formula, space group, theory, result
As2 Pd1 Rh1 Sr1, #129, ML-r²SCAN, interband imaginary permittivity ε″ at 0.75 eV 40
CdHfO4, P-1, ML-HSE, electronic zero-frequency reflectivity R(0) 0.11